the Pt-Pd compound Pt3Pd4 in No. 12 was studied in ML-r2SCAN, where its interband imaginary permittivity ε″ at 3 eV equals 10.5. the Sc-Y-Ga compound Sc3YGa4 in No. 123 was studied in ML-r2SCAN, where its absorption cross section per unit volume of a small sphere in water from 700 to 1350 nm equals 3.36 μm²/μm³. Ti7TeO16 in No. 1 was studied in ML-r2SCAN shifted to the HSE06 gap, where its optical constant n at 589 nm equals 2.40. Ti2CdGa3Cu3Si in No. 160 was studied in ML-r2SCAN, where its density of states at the Fermi energy equals 0.310 per eV per atom. Within ML-r2SCAN, KMgH3 in Pm-3m is found to have a Debye temperature (Θ_D) of 658 K. Sc5AlSi2 in I4/mcm was studied in ML-r2SCAN, where its minimum unscreened plasma frequency equals 1.66 eV. Within ML-r2SCAN, cobalt gold silicide (Co3AuSi6) in No. 166 is found to have a figure of merit ρλ along the optimal transport axis of 8.2 ×10⁻¹⁶ Ω m². YScO2S in P2221 was studied in ML-r2SCAN, where its Poisson's ratio σ equals 0.298. YMg3AsP2 in No. 164 was studied in ML-r2SCAN+SOC, where its band gap E_g including spin-orbit coupling (r2SCAN) equals 0.94 eV. RbBa4P3O in I4/mcm was studied in ML-r2SCAN+rVV10 shifted to the HSE06 gap, where its constringence equals 7.5. Within ML-r2SCAN, lithium thallium oxide (LiTlO) in No. 139 is found to have a m_e* (∥ ab) of 0.32 m0. Tb3Hf2O6Cl5 in No. 12 was studied in ML-r2SCAN, where its Young's modulus equals 76 GPa. Within ML-r2SCAN+rVV10, C4H8ClNO2S in No. 14 is found to have a constant-volume specific heat capacity at 298 K of 1.04 J/(g K). Within ML-PBEsol+U, lanthanum tungsten oxide (La7W7O30) in No. 148 is found to have a wavenumber of the highest-lying longitudinal polar phonon of 840 cm^-1. Within ML-r2SCAN+rVV10, LaPO4(010) covered by Sn(100) (remark: this method failed a lab check) is found to have a W_ad (capped at 2γ_metal) of 0.381 J/m2. Na2HfCr3O12 in R-3m was studied in ML-r2SCAN, where its m_e* (∥ ab) equals 2.43 m0. vanadium hafnium boride (V4HfB5) in No. 166 was studied in ML-r2SCAN, where its unsigned degree of spin polarisation at E_F equals 1.5 %. NaInSn2Br6 in R3 was studied in ML-r2SCAN+rVV10 shifted to the HSE06 gap, where its direct absorption onset at α = 10 μm⁻¹ equals 3.26 eV. Within ML-r2SCAN, vanadium titanium arsenide (VTiAs4) in No. 8 is found to have a ρλ along the worst axis of 62 ×10⁻¹⁶ Ω m². Al3CoRuAu4Si6 in No. 119 was studied in ML-r2SCAN, where its density of states at the Fermi energy equals 0.289 per eV per atom. Within ML-r2SCAN+rVV10, Fr2HPtBrF6 in No. 2 is found to have a bulk modulus of elasticity of 20 GPa. the Ta-Ga-Al compound TaGa6Al2 in No. 14 was studied in ML-r2SCAN, where its Re(ε) at 633 nm equals -2.6. Rb6Ac2Cu3Sn24Pt in P-1 was studied in ML-r2SCAN, where its total solar absorptance of an opaque surface equals 41.9 %. Within ML-r2SCAN, the (130) facet of vanadium magnesium nitride (V4MgN2) in No. 63 is found to have an isotropic part of the surface stress tensor (positive for tension) of 2.14 N/m.